Compound & Theory & Electron Schottky barrier [eV] \\
\hline
β-NaFeO2-structured LiGaO2(010)/Cu3Au(111) interface & ML-r²SCAN+rVV10 with HSE06 band edges & 1.88 \\
Hf(0001) on SiC(110) (zinc blende structure) & ML-r²SCAN+rVV10 with HSE06 band edges & 0.51 \\
calcite-structured MgCO3(10−14)/Na(110) interface & ML-r²SCAN+rVV10 with HSE06 band edges & 1.29 \\
CuZn(110) on WO3(010) (monoclinic tungsten trioxide structure) & ML-r²SCAN+rVV10 with HSE06 band edges & 0.02 \\